Properties predicted by machine learning for materials that may not exist (not calculations)

When H in an interstitial position in AgNO3 [R3m, #160] (in the growth limit that most favours this defect) is calculated with ML-r2SCAN with HSE06 band edges (remark: further charges may be stable), the formation energy (EF = Eg/2) is 1.4 eV.

We ran an ML model of the study of a defect (r2SCAN, against HSE06's band edges) on Ca-site La in CaSnAsP [Cc, #9] (remark: further charges may be stable) and found that its defect formation enthalpy at mid-gap EF under the growth conditions most favourable to the defect is 0.8 eV.